Estimated by a model fitted to DFT

When the Ti_B substitutional defect adjacent to one Lu atom in place of a host B atom in cubic BN is calculated with surrogate HSE06, the binding energy of the +1 complex is 0.4 eV.
When interstitially diffusing Sb in the +1 charge state in α-quartz SiO2 is calculated with ML-HSE06, the activation energy for migration is 0.59 eV.
We ran estimated HSE06 on the Mg_Ga-Cu_i pair in cubic GaAs and found that its binding energy for E_F pinned at the conduction band's bottom is 0.5 eV.
When interstitial P carrying total charge +3 in θ-Al2O3 is calculated with surrogate r2SCAN, the rate-limiting migration barrier is 1.66 eV.
When the Lu_Hf-O_i pair in monoclinic HfO2 is calculated with surrogate HSE06 (remark: shallow levels aren't counted), the -1/-3 level relative to the VBM is 2.7 eV.
We ran surrogate r2SCAN on Mn in interstitial configuration in charge state +2 in 4H-SiC and found that its hopping barrier for long-range diffusion is 2.88 eV.
We ran ML-estimated hybrid DFT (HSE06) on a complex of vanadium on a lattice site and hafnium on a lattice site in elemental silicon-I (remark: shallow levels aren't counted) and found that its (0/-) charge transition level above the VBM is 1.06 eV.
When a complex of Zn at a Ge site and a H interstitial in germanium is calculated with ML-predicted HSE06, the binding energy associated with Zn_Ge(-2) + H_i(+1) → Zn_Ge–H_i(-1) is 1.1 eV.
When Te on the N site beside C at a N site in alpha-GaN is calculated with ML-predicted HSE06, the pair binding energy for a Fermi level at mid-gap is 0.63 eV.
When interstitial Fe next to interstitial vanadium (V, which isn't a vacancy) in monoclinic ZrO2 (space group P21/c) is calculated with ML-predicted HSE06 hybrid DFT (remark: shallow levels aren't counted), the (+5/+4) defect level above the top of the valence band is 1.87 eV.
When mobile interstitial Sn with charge 0 in ZnO (space group P63mc) (wurtzite) is calculated with surrogate HSE06, the migration energy is 0.96 eV.
When Sn_int with charge +2 in WSe2 (space group P63/mmc) (bulk 2H) is calculated with surrogate HSE06, the energy barrier for diffusion (excluding formation) is 1.53 eV.
When a nearest-neighbor pair of a Mn_i interstitial and a Be_i interstitial in bixbyite In2O3 is calculated with ML-HSE06 (remark: shallow levels aren't counted), the energy of the +5/+4 transition above the valence band top is 0.87 eV.
We ran ML-predicted HSE06 on interstitial Be next to interstitial Mn in Hf0.5Zr0.5O2 in hafnia's polar orthorhombic form, with Hf and Zr in alternate (001) planes (remark: shallow levels aren't counted) and found that its ε(-1/-3) − E_V is 5.34 eV.
When Cr in interstitial configuration [+4] in TiO2 (space group I41/amd) (anatase) is calculated with ML-predicted HSE06, the energy barrier for diffusion (excluding formation) is 1.43 eV.
We ran surrogate HSE06 on interstitial Pt carrying total charge +2 in BeO (wurtzite) and found that its migration barrier is 1.53 eV.